Surrogate-model predictions

Compound & Theory & Remark & Result \\
\hline
monoclinic NdSe₂ (100)/cubic Li₂O (111) interface & ML-r²SCAN+rVV10 & - & work of separation (WoS) 0.41 J m⁻² \\
Pmn21 Cu2MgSiSe4(010) on Pmn21 Ag3AsS4(010) & ML-r²SCAN+rVV10 & - & work of separation (WoS) 0.7 J m⁻² \\
hexagonal Ti₂GaN (0001)/cubic YH₂ (110) interface & ML-r²SCAN+rVV10 & - & work of separation (WoS) 2.03 J m⁻² \\
tetragonal Nb₅Te₄ (100)/orthorhombic Ni₂Si (001) interface & ML-r²SCAN+rVV10 & - & work of separation (WoS) 1.34 J m⁻² \\
orthorhombic NiB (010)/cubic NdZn (100) interface & ML-r²SCAN+rVV10 & - & work of separation (WoS) 2.77 J m⁻² \\
Cmcm TaB(001) on I4/mmm Pt2Si(101) & ML-r²SCAN+rVV10 & - & work of separation (WoS) 3.57 J m⁻² \\
Pm-3m ZrRh3(110) on Pm-3m FeCo(110) & ML-r²SCAN+rVV10 & - & work of separation (WoS) 4.4 J m⁻² \\
I41/a SrWO4(101) on Fm-3m Li2O(111) & ML-r²SCAN+rVV10 & - & work of separation (WoS) 0.58 J m⁻² \\
hexagonal HfB₂ (101̄1)/tetragonal RuO₂ (110) interface & ML-r²SCAN+rVV10 & - & work of separation (WoS) 3.07 J m⁻² \\
hexagonal Ta₂GaC (0001)/trigonal Ta₂N (0001) interface & ML-r²SCAN+rVV10 & - & work of separation (WoS) 6.32 J m⁻² \\
hexagonal Zr (101̄1)/tetragonal AlInP₂ (112) [zincblende (110)] interface & ML-r²SCAN+rVV10 & this method failed a lab check: work of separation & work of separation (WoS) 2.74 J m⁻² \\
orthorhombic Gd₃NbO₇ (100)/cubic InAs (110) interface & ML-r²SCAN+rVV10 & - & work of separation (WoS) 1.04 J m⁻² \\
hexagonal Ti₃SiC₂ (0001)/trigonal Er₂O₂Se (0001) interface & ML-r²SCAN+rVV10 & this method failed a lab check: work of separation & work of separation (WoS) 2.52 J m⁻² \\
cubic ScNi₂ (110)/cubic Mo₃Al₂C (110) interface & ML-r²SCAN+rVV10 & - & work of separation (WoS) 4.67 J m⁻² \\
tetragonal V₈N (100)/TaN (112̄0) (P6̄2m) interface & ML-r²SCAN+rVV10 & - & work of separation (WoS) 5.4 J m⁻² \\
cubic Cs₂GeF₆ (111)/rhombohedral InSe (0001) interface & ML-r²SCAN+rVV10 & - & work of separation (WoS) 0.17 J m⁻² \\
cubic Pt (110)/orthorhombic Nb₅B₆ (010) interface & ML-r²SCAN+rVV10 & - & work of separation (WoS) 5.84 J m⁻² \\
Fm-3m NdS(100) on Fm-3m Th(100) & ML-r²SCAN+rVV10 & - & work of separation (WoS) 1.3 J m⁻² \\
monoclinic NbSb₂ (001)/hexagonal ZrB₂ (101̄1) interface & ML-r²SCAN+rVV10 & - & work of separation (WoS) 2.94 J m⁻² \\
hexagonal YbSi₂ (112̄1)/cubic Al (100) interface & ML-r²SCAN+rVV10 & - & work of separation (WoS) 1.82 J m⁻² \\
Pm-3m ErMg(110) on Pnma ZrGe(010) & ML-r²SCAN+rVV10 & - & work of separation (WoS) 2.38 J m⁻² \\
W (111) (Pm3̄n)/orthorhombic Pd₃S (001) interface & ML-r²SCAN+rVV10 & - & work of separation (WoS) 4.66 J m⁻² \\
cubic TiW (110) [bcc (110)]/hexagonal CuS (0001) interface & ML-r²SCAN+rVV10 & - & work of separation (WoS) 4.38 J m⁻² \\
Os(0001) on SiO2(100) (rutile structure) & ML-r²SCAN+rVV10 & this method failed a lab check: a work of adhesion's change between two substrates & interfacial cleavage energy 0.46 J m⁻² \\